monoclinic FeGeLiO$_4$ (Pc), V$_\text{Li}$ defect, in the growth regime where the defect forms most readily by ML-r²SCAN with HSE06 band edges (remark: further charges may be stable) -> formation energy (E$_F$ = E$_g$/2) 1.4 eV
CsRbAuF6 (Cm) by ML-HSE06 hybrid DFT -> high-frequency relative permittivity 2.4
amorphous SiO2/HfO2 with an oxide layer of W, at 10.9×10¹⁴ cations/cm² by ML-r2SCAN meta-GGA (remark: a learned potential made the glass; this method failed a lab check; the HfO2 is largely crystalline) -> threshold voltage shift -0.22 V
tetragonal As$_4$MgPt$_3$Sr$_2$ (P-4m2) by ML-r2SCAN meta-GGA -> estimated bandgap energy 0.0 eV
orthorhombic Ga$_4$Mg$_2$O$_{18}$Si$_5$ (Cccm), Co$_\text{Mg}$ defect by ML-DD-RSH-CAM (remark: further charges may be stable) -> (0/-) level relative to the valence band maximum 7.6 eV
monoclinic Pd$_2$PtZr$_3$ (Cm) by ML-r2SCAN meta-GGA -> plasma frequency ω$_p$ 3.0 eV
(C3H6Te)(Br2) (C2/c) by ML-HSE06 hybrid DFT -> estimated bandgap energy 2.8 eV
Ag(111) on CaWO$_4$(001) (scheelite structure) by ML-r²SCAN+rVV10 with HSE06 band edges -> Schottky barrier to the conduction band 1.1 eV
amorphous Al$_{0.41}$Hf$_{0.39}$Y$_{0.2}$O$_{1.48}$N$_{0.15}$ by ML-r²SCAN with HSE06's shift (remark: a learned potential made the glass; this method failed a lab check) -> estimated optical band gap E$_g$ from the Tauc plot 4.7 eV
amorphous Si$_{0.71}$Y$_{0.29}$O$_{1.15}$N$_{0.47}$ by ML-r2SCAN meta-GGA (remark: a learned potential made the glass) -> formation energy per atom -2.6 eV per atom
amorphous Hf54Si38Al8 oxynitride with 79% N by ML-r²SCAN with HSE06's shift (remark: a learned potential made the glass; this method failed a lab check) -> estimated optical band gap E$_g$ from the Tauc plot 3.4 eV
Cs2K2HgAs2 (R-3m) by ML-r2SCAN meta-GGA -> rigidity modulus 5 GPa
NaInSbS (Cc), F on Sb's site by ML-HSE06 hybrid DFT (remark: further charges may be stable) -> (+/0) level relative to the valence band maximum 0.4 eV
Sr$_{46}$P$_{28}$Mo$_{26}$ glass by ML-r2SCAN meta-GGA (remark: a learned potential made the glass) -> material density 4.1 g/cc
monoclinic C2S (P2$_1$/c), Mg$_\text{Ca}$ defect, in the growth regime where the defect forms most readily by ML-r²SCAN with HSE06 band edges (remark: further charges may be stable) -> formation energy (E$_F$ = E$_g$/2) 0.7 eV
monoclinic dilithium molybdate (C2/m), (10-1) surface by ML-r2SCAN meta-GGA -> specific surface energy 0.3 J/m²
HoCuO2 (P21/c) by ML-r2SCAN meta-GGA -> orientation-averaged linear expansion coefficient α(300 K) 6 ppm/K
amorphous Mo$_{56}$Si$_{44}$ (density 2.741 g/cm³) by ML-r²SCAN+rVV10 (remark: a learned potential made the glass) -> modulus of elasticity 236 GPa
amorphous La91Sc9 oxide by ML-r²SCAN+rVV10 (remark: a learned potential made the glass) -> formation energy per atom -3.7 eV per atom
CaSiS3 (P21/c), (100) surface, from the bulk band edges by ML-r²SCAN+rVV10 -> ionisation energy 6.2 eV
amorphous Te$_{54}$Nb$_{25}$Ge$_{21}$ by ML-r2SCAN meta-GGA (remark: a learned potential made the glass) -> low-frequency dielectric constant 21
BaSiN2 (Cmce), As on Si's site by ML-HSE06 hybrid DFT (remark: further charges may be stable) -> (+/0) level relative to the valence band maximum 2.8 eV
amorphous Fe66P22Zr12 by ML-r2SCAN meta-GGA (remark: a learned potential made the glass; the modulus is about 15% above a fully relaxed glass's) -> modulus of elasticity 141 GPa
rhombohedral CrMn$_3$Se$_6$ (R-3) by ML-r2SCAN meta-GGA -> B$_0$ 54 GPa
tetragonal FInO$_{10}$Rb$_2$Si$_4$ (I4/m) by ML-r2SCAN meta-GGA -> static relative permittivity 6.0
trigonal CuRh$_2$ (P-3m1), (01-12) surface by ML-r2SCAN meta-GGA -> vacuum work function 4.9 eV
monoclinic HoLi$_3$O$_8$Pb$_2$Sr$_2$ (C2/m) by ML-r²SCAN+U -> formation energy from the elements -2.4 eV per atom
tetragonal Eu$_2$La$_4$O$_2$Te$_3$ (I4/mmm) by ML-r²SCAN+rVV10 -> plasma frequency ω$_p$ 1.8 eV
Zr$_5$Al$_3$C(10-10)/GaP(110) by ML-r²SCAN+rVV10 (remark: this method failed a lab check) -> work per unit area to separate the interface into two free surfaces 2.1 J/m²
monolayer PtS2 on Mg(0001) by ML-r²SCAN+rVV10 -> unrelaxed work of adhesion 2.0 J/m²
trigonal Ni$_3$O$_5$Sn (P-31m) by ML-r²SCAN+U (remark: without LO-TO splitting) -> top zone-centre optical mode 634 cm⁻¹
triclinic C$_{16}$H$_{12}$BrFO$_2$S (P-1) by ML-r²SCAN+rVV10 -> electron effective mass 7 mₑ